compound & space group & functional & electron effective mass [electron masses] \\
\hline
MgHfO(FeO3) & P21/c & ML-r2SCAN+U & 2.29 \\
LaSn2SbTe6 & R-3 & ML-r2SCAN+rVV10 & 0.50 \\